crystal	space group	case	theory	remark	result
TaLaSr₂O₆	P2₁/c, monoclinic	(100) surface plane, from the bulk band edges	ML-DFT-r2SCAN	-	ionization potential 5.53 eV
Sn₂MgSrO₆	R3̄, rhombohedral	Oᵢ	ML-r2SCAN with HSE06 band edges	further charges may be stable	transition level above valence band (+1/0) 1.22 eV
BaNd2Sc2O7	P3121	-	ML-r2SCAN+rVV10, without spin-orbit coupling, averaged at 300 K, over all directions	-	mean hole mass 4.1 mₑ
TaInO₃	Fd3̄m, cubic	(100) surface plane	ML-DFT-r2SCAN	-	work function 4.14 eV
trinickel tetraselenide (Ni₃Se₄)	Fd3̄m, cubic	(100) surface plane	ML-RPBE	-	surface energy 0.30 J/m2
R-3c GaF3(10-14) on P63mc GaN(10-10)	-	-	ML-r2SCAN+rVV10 with HSE06 band edges	-	valence offset (film less substrate) -4.18 eV
AlAu₂AgSr	Pmc2₁, orthorhombic	-	ML-DFT-r2SCAN	-	formation energy -0.53 eV/atom
LiInSiO4	P21/c	-	ML-DFT-HSE06	without LO-TO splitting	highest zone-center phonon 1025 cm-1
Au₇Cu	R3c, rhombohedral	(112̄6) surface plane	ML-DFT-r2SCAN	-	work function 5.06 eV
interface of SrHfO₃ with La₀.₅Bi₀.₅Al₀.₅Ga₀.₅O₃ on KNbO₃(001)	-	-	an ML model of a dielectric-dependent hybrid+SOC	this method failed a lab check	electron barrier from the first layer into the second -1.40 eV
Ac₃₈Se₆₂ glass	-	-	ML-DFT-r2SCAN	a learned potential made the glass	static dielectric constant 21.0
amorphous Nb62Te38 oxide	-	-	ML-r2SCAN+rVV10	a learned potential made the glass	formation energy -2.24 eV/atom
Ti₂SnBaO₆	Cmcm, orthorhombic	-	ML-r2SCANh	without LO-TO splitting	highest zone-center phonon 885 cm-1
Na2Ca3PaSe6	C2/m	(110) surface	ML-DFT-r2SCAN	-	surface energy 0.59 J/m2
interface of Hg₀.₃₇₅Mg₀.₆₂₅Se₀.₀₆₂₅Te₀.₉₃₇₅ with Cd₀.₀₆₂₅Mg₀.₉₃₇₅Te on Zn₀.₁₂₅Cd₀.₈₇₅Te(001)	-	-	ML-HSE06+SOC	this method failed a lab check	electron barrier from the first layer into the second 0.99 eV
(Al₂O₃)₀.₂₉₉(SiO₂)₀.₅₁₇(TiO₂)₀.₁₂₂(P₂O₅)₀.₀₆₁ glass	-	-	ML-DFT-r2SCAN	a learned potential made the glass	static dielectric constant 6.07